Machine-learning estimates, not calculations

P-3m1 Ta2C(0001) on P6/mmm YGa2(10-11)
functional: ML-predicted r²SCAN+rVV10
interface separation energy: 3.6 J/m²

rhombohedral Ba3Nb2O8 (0001)/tin selenide (010) (Cmcm) interface
functional: ML-predicted r²SCAN+rVV10
interface separation energy: 0.35 J/m²

RuAl(110) on BaF2(111) (fluorite structure)
functional: ML-predicted r²SCAN+rVV10
remark: this method failed a lab check: a work of adhesion's change between two substrates
work of interfacial separation per unit area: 0.57 J/m²

α-Pa (110)/L12 ThRh3 (100) interface
functional: ML-predicted r²SCAN+rVV10
interface separation energy: 6.42 J/m²

hexagonal Zr5Si3 (0001)/orthorhombic Pd3Te2 (110) interface
functional: ML-predicted r²SCAN+rVV10
interface separation energy: 3.76 J/m²

nickel (111) on a Hf-terminated hafnium diboride (0001) (aluminium diboride structure) substrate
functional: ML-predicted r²SCAN+rVV10
remark: this method has passed no lab check, and failed one on pairs that react
work of interfacial separation per unit area: 5.38 J/m²

monoclinic molybdenum dioxide (10-1)/fcc rhodium (111) interface
functional: ML-predicted r²SCAN+rVV10
interface separation energy: 2.23 J/m²

cubic lanthanum tristannide (110)/antifluorite dirhodium phosphide (110) interface
functional: ML-predicted r²SCAN+rVV10
interface separation energy: 2.44 J/m²

tetragonal BaNb4O6 (001)/hexagonal nickel antimonide (10-11) interface
functional: ML-predicted r²SCAN+rVV10
interface separation energy: 1.5 J/m²

cubic tantalum nitride (100)/tetragonal niobium tetratelluride (100) interface
functional: ML-predicted r²SCAN+rVV10
interface separation energy: 1.08 J/m²

cubic ZrRh3 (110)/α-SrTa2O6 (100) interface
functional: ML-predicted r²SCAN+rVV10
remark: this method failed a lab check: work of separation
interface separation energy: 1.98 J/m²

pyrite-type palladium diantimonide (110)/tetragonal tin dioxide (100) interface
functional: ML-predicted r²SCAN+rVV10
remark: this method failed a lab check: work of separation
interface separation energy: 1.02 J/m²